{"compound": "orthorhombic Hf₂ZrFe₃Rh₆", "space_group": "Pbam", "method": "ML-r²SCAN, quasi-harmonic to first order", "mean linear thermal expansion at 300 K by r2SCAN [10⁻⁶/K]": 9.0}
{"compound": "monoclinic Zr₇Zn₃PtO₁₉", "space_group": "P2", "method": "ML-r²SCAN", "mean linear thermal expansion at 300 K [ppm/K]": 6.3}
{"compound": "BaCuGa", "space_group": "P4/nmm", "method": "ML-r²SCAN, quasi-harmonic to first order", "mean linear thermal expansion at 300 K by r2SCAN [10⁻⁶/K]": 19.9}
{"compound": "tetragonal HfThNiN", "space_group": "P4₂/mcm", "method": "ML-r²SCAN", "mean linear thermal expansion at 300 K [ppm/K]": 7.6}
{"compound": "hexagonal copper(I) phosphide (Cu₃P)", "space_group": "P6₃/mmc", "method": "ML-r²SCAN, quasi-harmonic to first order", "mean linear thermal expansion at 300 K by r2SCAN [10⁻⁶/K]": 19.6}
{"compound": "tetragonal MgSn", "space_group": "I4₁/amd", "method": "ML-r²SCAN", "mean linear thermal expansion at 300 K [ppm/K]": 21.8}
{"compound": "rhombohedral copper titanate (CuTiO₃)", "space_group": "R3̄", "method": "ML-r²SCAN", "mean linear thermal expansion at 300 K [ppm/K]": 7.5}
{"compound": "orthorhombic Ti₃B₄", "space_group": "Immm", "method": "ML-r²SCAN", "mean linear thermal expansion at 300 K [ppm/K]": 5.5}
{"compound": "spinel CuFeCr₄S₈", "method": "ML-r²SCAN", "mean linear thermal expansion at 300 K [ppm/K]": 8.1}
{"compound": "monoclinic Be₂CO₄", "space_group": "Pc", "method": "ML-r²SCAN, quasi-harmonic to first order", "mean linear thermal expansion at 300 K by r2SCAN [10⁻⁶/K]": 4.8}
{"compound": "Co2NbSi", "space_group": "Fm-3m", "method": "ML-r²SCAN, quasi-harmonic to first order", "mean linear thermal expansion at 300 K by r2SCAN [10⁻⁶/K]": 8.1}
{"compound": "Y12AsP3", "space_group": "I4/mmm", "method": "ML-r²SCAN, quasi-harmonic to first order", "mean linear thermal expansion at 300 K by r2SCAN [10⁻⁶/K]": 11.5}
{"compound": "orthorhombic Sr₃In₂Ge₂", "space_group": "Immm", "method": "ML-r²SCAN, quasi-harmonic to first order", "mean linear thermal expansion at 300 K by r2SCAN [10⁻⁶/K]": 15.9}
{"compound": "YNiHf3", "space_group": "Cmmm", "method": "ML-r²SCAN, quasi-harmonic to first order", "mean linear thermal expansion at 300 K by r2SCAN [10⁻⁶/K]": 8.3}
{"compound": "hexagonal Nb₅N₆", "space_group": "P6₃/mcm", "method": "ML-r²SCAN, quasi-harmonic to first order", "mean linear thermal expansion at 300 K by r2SCAN [10⁻⁶/K]": 6.1}
{"compound": "cubic Hf₂Rh₂₁B₆", "space_group": "Fm3̄m", "method": "ML-r²SCAN", "mean linear thermal expansion at 300 K [ppm/K]": 8.2}
{"compound": "monoclinic Be₈BTeAsSeS₆", "space_group": "P2₁/m", "method": "ML-r²SCAN+rVV10", "mean linear thermal expansion at 300 K [ppm/K]": 6.6}
{"compound": "orthorhombic B₄COCl₆", "space_group": "Pnma", "method": "ML-r²SCAN", "mean linear thermal expansion at 300 K [ppm/K]": 26.1}
{"compound": "orthorhombic Hf₆Al₅", "space_group": "Ibam", "method": "ML-r²SCAN, quasi-harmonic to first order", "mean linear thermal expansion at 300 K by r2SCAN [10⁻⁶/K]": 8.1}
{"compound": "tetragonal SrBeS₂", "space_group": "I4̄2d", "method": "ML-r²SCAN+rVV10", "mean linear thermal expansion at 300 K [ppm/K]": 12.5}
{"compound": "orthorhombic K₂TmWO₄(PO₄)", "space_group": "C222", "method": "ML-r²SCAN, quasi-harmonic to first order", "mean linear thermal expansion at 300 K by r2SCAN [10⁻⁶/K]": 12.8}
{"compound": "triclinic HfTiNb₂O₉", "space_group": "P1", "method": "ML-r²SCAN, quasi-harmonic to first order", "mean linear thermal expansion at 300 K by r2SCAN [10⁻⁶/K]": 5.5}
{"compound": "ScTaO4", "space_group": "P2/c", "method": "ML-r²SCAN, quasi-harmonic to first order", "mean linear thermal expansion at 300 K by r2SCAN [10⁻⁶/K]": 4.3}
{"compound": "AgNbIrTi", "space_group": "F-43m", "method": "ML-r²SCAN, quasi-harmonic to first order", "mean linear thermal expansion at 300 K by r2SCAN [10⁻⁶/K]": 9.5}